Estimated by a model fitted to DFT

{"formula": "BN", "sg": "F-43m", "case": "Li on B's site next to interstitial Cu", "xc": "estimated HSE06", "binding energy (positive if they attract) (Li_B(-1) + Cu_i(+1) → Li_B–Cu_i(0)) [eV]": 3.35}
{"formula": "ZnTe (zinc telluride)", "case": "C interstitial migration, q = 0", "xc": "ML-HSE06", "migration barrier [eV]": 0.75}